Task: estimate the ML-DFT (r2SCAN) result for rhombohedral B2 Ba1 F8 in R-3m, #166.
Answer: m_h* 11.1 mₑ

Task: estimate the ML-DFT (r2SCAN) result for triclinic Ga2 Ge1 Pt1 S4 in P1, #1.
Answer: electronic contribution to the dielectric constant 9.4

Q: What does ML-DFT (r2SCAN) give for the interface between largely disordered BaPt and a-ZrO2 (remark: a learned potential made the glass)?
A: The rigid work of separation is 2.66 J m⁻².

Task: estimate the ML-DFT (r2SCAN) result for rhombohedral magnesium copper bismuth oxide (Mg2Cu4Bi6O15) in R3m, #160.
Answer: estimated band gap 0.62 eV

Q: What does ML-r2SCAN+rVV10 give for a-Al0.58Si0.42O1.24N0.31 (remark: a learned potential made the glass)?
A: The density is 2.89 g/cm³.

Q: What does ML-DFT (r2SCAN) give for monoclinic intermetallic Ti22Zr29 in C2/m, #12?
A: The G-modulus is 42.0 GPa.

Task: estimate the ML-DFT (r2SCAN) result for a dilute Mn impurity in hexagonal Pd in P63/mmc, #194.
Answer: solution enthalpy referenced to the pure solute element -1.62 eV

Task: estimate the ML-DFT (r2SCAN) result for the Al_Zn–Zn_Al double antisite in orthorhombic zinc indium aluminum oxide (ZnInAlO4) in Cmcm, #63 (charge: 0).
Answer: energy cost of swapping two nearby atoms 0.77 eV